{"compound": "Fr3RuF8", "space_group": "I-42m", "method": "ML-DFT-r2SCAN", "electron effective mass [m_e]": 19.6}
{"compound": "NiTe4O12", "space_group": "P1", "method": "ML-r²SCAN+U", "electron effective mass [m_e]": 0.65}
{"compound": "Cd4SeBr6O2", "space_group": "P-3, no. 147", "method": "ML-r²SCAN+rVV10", "electron effective mass [m_e]": 0.60}
{"compound": "BaCaCu2Se2F2", "space_group": "C2, no. 5", "method": "ML-DFT-r2SCAN", "electron effective mass [m_e]": 0.35}
{"compound": "Cs5Pu2Cu3Bi3Cl30", "space_group": "P21, no. 4", "method": "ML-r²SCAN+rVV10", "electron effective mass [m_e]": 16.7}
{"compound": "CaPb2(BO3)2", "space_group": "P-3", "method": "ML-r²SCAN+rVV10", "electron effective mass [m_e]": 0.87}
{"compound": "BaCd3Si4O12", "space_group": "Im-3, no. 204", "method": "ML-DFT-r2SCAN", "electron effective mass [m_e]": 0.36}
{"compound": "SnF4", "space_group": "P-1, no. 2", "method": "ML-DFT-r2SCAN", "electron effective mass [m_e]": 0.60}
{"compound": "Cs3In3(AsO4)4", "space_group": "C2/c", "method": "ML-DFT-r2SCAN", "electron effective mass [m_e]": 0.40}
{"compound": "Ge2PrInTe5", "space_group": "Cmc21, no. 36", "method": "ML-r²SCAN+rVV10, without spin-orbit coupling", "electron effective mass [m_e]": 0.34}
{"compound": "Lu3ScTe6", "space_group": "R-3", "method": "ML-r²SCAN+rVV10", "electron effective mass [m_e]": 0.97}
{"compound": "Nb3O7Cl", "space_group": "Fddd, no. 70", "method": "ML-DFT-r2SCAN", "electron effective mass [m_e]": 0.75}